ML-r2SCAN+rVV10 predicts that Fr5Cs5As6O20 (P-1, No. 2) has a shear modulus of 9.8 GPa.
ML-PBEsol predicts that Ce2MnSe4 (Pm, No. 6) has a shear modulus of 26.7 GPa.